Estimates from a network trained on simulations.

With ML-r²SCAN, we obtain for AlGa₂Mn₄ [R3̄m] a density of 6.3 g/cm³.
With ML-r²SCAN, we obtain for Pd₈BaAs₄ [I4/m] an elastic constant (C12) of 99 GPa.
Calculations on Rh₂DyP₂ [P4/nmm] with ML-r²SCAN yield a mean interband ε2 from 800 to 2500 nm of 26.
Calculations on Pd₅NiGaY [I4/mmm] with ML-r²SCAN yield a rms Fermi velocity of 4.1 ×10⁵ m/s.
With ML-r²SCAN, we obtain for Zn₂Zr₈S [C2/m] a states at the Fermi level of 0.8 per eV per atom.
Calculations on Ti5RhPd4 [P4/mmm] with ML-r²SCAN yield a resistivity times mean free path along worst axis of 15 ×10⁻¹⁶ Ω m².
With ML-r²SCAN+rVV10, we obtain for Ag₃Sc₆Gd₂La₆P₃O₁₈ [P1̄] an estimated least direct gap of 1.4 eV.
Calculations on Al₆Zn₆Y [Immm] with ML-r²SCAN yield a rms Fermi velocity of 8 ×10⁵ m/s.
Calculations on Sn₇Mg₂Ba₃ [Cmmm] with ML-r²SCAN yield a reflectance (dip in reflectance) of 51 %.
Calculations on Co₆In₂Hf₂Se₁₉ [P4mm] with ML-r²SCAN yield a spin polarisation of current of 61 %.
Calculations on PaIO₅ [C2/c] with ML-r²SCAN shifted to the HSE06 gap yield a birefringence at 589 nm of 0.3.
With ML-r²SCAN, we obtain for Au₃Ba [Pmmm] an interband ε2 (2 eV) of 12.